Output of a DFT surrogate (not first-principles results)

crystal & symmetry & theory & N adsorption energy (RPBE) [eV] \\
\hline
(1 0 1) Zr$_{9}$Hf$_{6}$K$_{5}$N$_{20}$ surface & Fmm2 & ML-RPBE & 0.12 \\